* calcium fluoride (111) with a BaPd(010) overlayer: ML-r2SCAN+rVV10 with HSE06 band edges (remark: this method failed a lab check) Schottky barrier height for holes 7.91 eV
* Cs4K8CdHg2As6 (P1): ML-r2SCAN+rVV10 effective hole mass along the crystallographic c axis 3.5 mₑ